Estimates from a network trained on simulations for known or invented materials (not first-principles results).

| Formula | Symmetry | Case | Method | Remark | Result |
|---|---|---|---|---|---|
| HfMo2/H-terminated diamond(111) Schottky contact | - | - | ML-r2SCAN meta-GGA | - | interfacial energy per unit area (γ_int) 1.6 J/m2 |
| Bi4(P2S6)3 | P21/c | (10-2) surface, from the bulk band edges | ML-HSE06 hybrid DFT | - | ionization potential 6.6 eV |
| a-Pr2Si2O7 on a 4H-SiC substrate | - | - | ML-r2SCAN with hybrid band edges | a learned potential made the glass; this method failed a lab check; 4f levels left out | electron barrier height 1.6 eV |
| amorphous Sn82Lu14B4 oxynitride with 50% N | - | - | ML-r2SCAN meta-GGA | a learned potential made the glass | static relative permittivity 21 |
| glassy Si40Se37As13Te10 | - | - | ML-r2SCAN meta-GGA | a learned potential made the glass | static relative permittivity 9 |
| Cu2RbAs2 | C2/m | - | ML-r2SCAN meta-GGA | - | bulk modulus B0 40 GPa |
| HoInSn | Cmcm | (021) surface | ML-r2SCAN meta-GGA | - | specific surface energy 0.9 J/m2 |
| glassy Al2O3-MgO (30.5 mol% MgO, balance Al2O3) | - | - | ML-r2SCAN meta-GGA | a learned potential made the glass | energy of formation -3.1 eV/atom |
| PaBe4N4 | I4_1/amd | beryllium–protactinium anti-site defect pair, charge: 0 | ML-r2SCAN meta-GGA | - | defect formation energy E_form of a closely spaced antisite pair 3.4 eV |
| VCs2IBr5 | I4mm | (100) surface plane | ML-r2SCAN+rVV10 | - | specific surface energy 0.2 J/m2 |
| Ag5CdF8 | Cmmm | - | ML-r2SCAN meta-GGA | - | predicted band-gap energy 0.0 eV |
| InSrSN | Pca2_1 | - | ML-HSE06 hybrid DFT | - | predicted band-gap energy 2.2 eV |
| amorphous As45Sb13S42 | - | - | ML-HSE06 hybrid DFT | a learned potential made the glass | predicted energy gap excluding band tails 2.1 eV |
| Li2Zr3Ta3 | P-6 | - | ML-r2SCAN meta-GGA | - | rigidity modulus 32 GPa |
| ZrGe | Fm-3m | (100) surface plane | an ML model of the study of adsorption in HSE06+D4 (starting from r2SCAN's structures) | - | ΔE_Cl* (HSE06+D4) -1.2 eV |
| amorphous Ge41Si22Se28Ga9 | - | - | ML-r2SCAN+D3 | a learned potential made the glass | predicted energy gap excluding band tails 1.5 eV |